Machine-learning estimates, not calculations

Pm-3m SrZrO3(100) on a Pa-3 PtP2(100) substrate by ML-r2SCAN+rVV10 → work of separation per unit area 1.49 J m-2
Pm-3m TiRu(100) on P3221 CaIr2P2(10-10) by ML-r2SCAN+rVV10 (remark: this method failed a lab check: work of separation) → work of separation per unit area 3.19 J m-2
Cmcm YGe3(001) on P63/mmc Be(0001) by ML-r2SCAN+rVV10 → work of separation per unit area 2 J m-2
P-3m1 Sc2C(0001) on an I-42m Cu2CdGeSe4(001) substrate by ML-r2SCAN+rVV10 (remark: this method failed a lab check: work of separation) → work of separation per unit area 2.49 J m-2
film of Ir(111) on Zr-terminated SrZrO3(101) (orthorhombic perovskite structure) by ML-r2SCAN+rVV10 (remark: this method failed a lab check: a work of adhesion's change between two substrates) → interface separation energy 1.48 J m-2
Ir(111) on SrF2(111) (fluorite structure) by ML-r2SCAN+rVV10 (remark: this method failed a lab check: a work of adhesion's change between two substrates) → interface separation energy 0.56 J m-2
P42/mnm IrO2(100) on Fm-3m NiSi2(110) by ML-r2SCAN+rVV10 → work of separation per unit area 3.14 J m-2
P63/mmc Tm(0001) on a Fm-3m InTe(100) substrate by ML-r2SCAN+rVV10 → work of separation per unit area 2.34 J m-2